Estimated by a model fitted to DFT

| Compound | Method | Separation work [J/m²] |
|---|---|---|
| Pm-3m BaNbO3(111) with a Pm-3m LuPd(111) overlayer | ML-r2SCAN+rVV10 | 2.67 |
| Fm-3m HfC(100) with an I4/mmm WSi2(110) overlayer | ML-r2SCAN+rVV10 | 2.82 |